Calculated results with some random noise added

Sc on the Ga sublattice next to Fe at a site normally held by Ga in wurtzite GaN was studied in approximate HSE06, where its fixed-charge binding energy (q = +1) equals -0.13 eV. Within approximate HSE06, the first-neighbour pair formed by interstitial Li and a single C atom replacing O in monoclinic HfO2 (remark: the host may rearrange around C_O–Li_i(+7); C_O–Li_i(+7) may not be converged; the host may rearrange around C_O(+6); C_O(+6) may not be converged) is found to have a binding energy (positive if they attract) (C_O(+6) + Li_i(+1) → C_O–Li_i(+7)) of -0.53 eV. Within approximate HSE06, a La_Hf substitution next to Y on the Hf site in Hf0.5Zr0.5O2 in hafnia's polar orthorhombic form, with Hf and Zr in alternate (001) planes (remark: the host may rearrange around La_Hf–Y_Hf(+2); the host may rearrange around La_Hf(+1); the host may rearrange around Y_Hf(+1)) is found to have a binding energy associated with La_Hf(+1) + Y_Hf(+1) → La_Hf–Y_Hf(+2) of 0.85 eV. Within approximate HSE06, the P_Si-Zn_Si pair in diamond cubic Si (Fd-3m) is found to have an energy lowering upon pairing, P_Si(+1) + Zn_Si(-1) → P_Si–Zn_Si(0) of 1.09 eV.